Estimates for ideal, clean interfaces

According to ML-r2SCAN+rVV10, tetragonal zinc diphosphide (001) grown on cubic rubidium hexachloroplatinate (100) has a work of separation (WoS) of 0.3 J m-2.
At the ML-r2SCAN+rVV10 level, body-centered tetragonal indium(001) grown on cubic gallium antimonide (100) (remark: this method failed a lab check: work of separation) shows a work of separation (WoS) of 1 J m-2.
According to ML-r2SCAN+rVV10, δ-Ni$_{2}$Si(101) grown on orthorhombic dimolybdenum carbide (010) has a work of separation (WoS) of 4.4 J m-2.
According to ML-r2SCAN+rVV10, P21/c Mg3P2O8(011) on Fm-3m K2S(110) has a work of separation (WoS) of 0.5 J m-2.
According to ML-r2SCAN+rVV10, tetragonal yttrium phosphate (100) grown on hexagonal ScAl$_{3}$C$_{3}$(0001) has a work of separation (WoS) of 1.7 J m-2.
According to ML-r2SCAN+rVV10, the β-gallia-type gallium oxide (100)–titanium aluminide (101) interface (remark: this method failed a lab check: a work of adhesion's change between two substrates) has an interfacial cleavage energy of 1.3 J m-2.
According to ML-r2SCAN+rVV10, tetragonal barium triselenide (100) grown on rhombohedral LaCuO$_{2}$(01$\bar{1}$2) has a work of separation (WoS) of 0.5 J m-2.
According to ML-r2SCAN+rVV10, tantalum nitride (11$\bar{2}$0) [P$\bar{6}$2m] grown on cubic AuZn(100) has a work of separation (WoS) of 2 J m-2.
According to ML-r2SCAN+rVV10, cubic gallium phosphide (100) grown on cubic cadmium selenide (100) has a work of separation (WoS) of 0.9 J m-2.
At the ML-r2SCAN+rVV10 level, P63/mmc Ti(0001) on P42/mnm IrO2(101) shows a work of separation (WoS) of 7 J m-2.
At the ML-r2SCAN+rVV10 level, cubic YMg(100) grown on hexagonal niobium nitride (10$\bar{1}$0) shows a work of separation (WoS) of 3 J m-2.
According to ML-r2SCAN+rVV10, tetragonal iron palladium (101) grown on α-CdP$_{2}$(110) (remark: this method failed a lab check: work of separation) has a work of separation (WoS) of 1.7 J m-2.
According to ML-r2SCAN+rVV10, Fm-3m Cu(111) on Immm RbO(011) (remark: this method failed a lab check: work of separation) has a work of separation (WoS) of 0.5 J m-2.
According to ML-r2SCAN+rVV10, cubic yttrium dihydride (111) grown on hcp thallium(0001) has a work of separation (WoS) of 1.1 J m-2.
At the ML-r2SCAN+rVV10 level, cubic LiZn(111) grown on β-PbF$_{2}$(111) (remark: this method failed a lab check: work of separation) shows a work of separation (WoS) of 1.1 J m-2.
According to ML-r2SCAN+rVV10, hexagonal zirconium(10$\bar{1}$0) grown on orthorhombic AuSn$_{4}$(110) has a work of separation (WoS) of 2.8 J m-2.
At the ML-r2SCAN+rVV10 level, orthorhombic LaRh(001) grown on tetragonal Ta$_{2}$Se(001) shows a work of separation (WoS) of 1.1 J m-2.
According to ML-r2SCAN+rVV10, trigonal Sb$_{2}$Te(0001) grown on hexagonal ruthenium(10$\bar{1}$0) has a work of separation (WoS) of 2.4 J m-2.
At the ML-r2SCAN+rVV10 level, P63/mmc Ti2AlN(10-10) on R-3m RbDyO2(0001) (remark: this method failed a lab check: work of separation) shows a work of separation (WoS) of 0.5 J m-2.
According to ML-r2SCAN+rVV10, cubic NiMnSb(111) grown on cubic TaIr$_{3}$(111) has a work of separation (WoS) of 4 J m-2.
At the ML-r2SCAN+rVV10 level, tetragonal cadmium tin phosphide (100) grown on tetragonal lanthanum oxychloride (001) shows a work of separation (WoS) of 0.4 J m-2.
At the ML-r2SCAN+rVV10 level, cubic sodium chloride (110) grown on tetragonal silver aluminum sulfide (103) shows a work of separation (WoS) of 0.5 J m-2.
At the ML-r2SCAN+rVV10 level, orthorhombic Ag$_{2}$BaSnS$_{4}$(100) grown on zinc-blende beryllium telluride (111)A shows a work of separation (WoS) of 0.8 J m-2.
According to ML-r2SCAN+rVV10, Cmc21 Gd3GaO6(110) on C2/c SrSiO3(100) has a work of separation (WoS) of 1.4 J m-2.